crystal	symmetry	functional	result
Al4MnCu	No. 141	ML-r²SCAN	plasma frequency ω_p 4.73 eV
PaPt2Sn	P63/mmc	ML-r²SCAN	plasma frequency ω_p 3.54 eV
Al4Pt3CuBa2	No. 115	ML-r²SCAN	plasma frequency ω_p 4.23 eV
Al3Fe3Cr2	No. 71	ML-r²SCAN	plasma frequency ω_p 2.24 eV
Hf6IrGa2	Cmcm	ML-r²SCAN	plasma frequency ω_p 3.02 eV
Sc3PSe2	P-3m1	ML-r2SCAN+rVV10	plasma frequency ω_p 4.58 eV
BiIn9Sn2	No. 123	ML-r²SCAN	plasma frequency ω_p 7.50 eV
Mg3La5Sr	No. 193	ML-r²SCAN	plasma frequency ω_p 2.07 eV
GaPt6Y2Ge	No. 107	ML-r²SCAN	plasma frequency ω_p 3.73 eV
Co2La3	No. 38	ML-r²SCAN	plasma frequency ω_p 1.89 eV
Co10ThY	No. 191	ML-r²SCAN	plasma frequency ω_p 3.47 eV
Pd2In9ZnCa9	No. 65	ML-r²SCAN	plasma frequency ω_p 3.95 eV
TaRhTh	No. 189	ML-r2SCAN+rVV10, from the Fermi surface	average Drude plasma frequency 3.39 eV
AgCo5Se12	No. 12	ML-r2SCAN+rVV10	plasma frequency ω_p 2.66 eV
Pt2CuNi3	No. 123	ML-r²SCAN	plasma frequency ω_p 6.12 eV
BaIr2In9	P6/mmm	ML-r²SCAN	plasma frequency ω_p 2.90 eV
Pt3Y8Te4S	No. 166	ML-r2SCAN+rVV10	plasma frequency ω_p 2.21 eV
Hf2Bi2N	R-3m	ML-r²SCAN	plasma frequency ω_p 5.37 eV
Li2Zr2CoPt2Rh	P-4	ML-r²SCAN	plasma frequency ω_p 2.61 eV
Au35AgNi7La5Ca4	No. 69	ML-r²SCAN	plasma frequency ω_p 3.46 eV
HfY2N2	No. 166	ML-r²SCAN	plasma frequency ω_p 2.99 eV
PdCu2Fe12Ta9La6	No. 115	ML-r²SCAN	plasma frequency ω_p 2.25 eV
Cr6Al12NbHf2	No. 64	ML-r²SCAN	plasma frequency ω_p 1.86 eV
Zn4CoTi5	No. 123	ML-r²SCAN	plasma frequency ω_p 2.41 eV
Sn4Pt2MgSc	No. 38	ML-r²SCAN	plasma frequency ω_p 3.94 eV
Y3Ge2B2Sb3	No. 139	ML-r²SCAN	plasma frequency ω_p 4.30 eV
Y4Co9Ni4BiPb6	P4/nmm	ML-r²SCAN	plasma frequency ω_p 2.54 eV
SrNi9Mn2	No. 123	ML-r²SCAN	plasma frequency ω_p 4.06 eV
Ag3ZnCa3Ge4O2	No. 67	ML-r²SCAN	plasma frequency ω_p 3.66 eV
BiY4Te2S	No. 10	ML-r2SCAN+rVV10	plasma frequency ω_p 3.13 eV
Ag4Ca3Ge4	No. 71	ML-r²SCAN	plasma frequency ω_p 4.06 eV
Mg14Nb2In6TeIr9	No. 123	ML-r²SCAN	plasma frequency ω_p 3.27 eV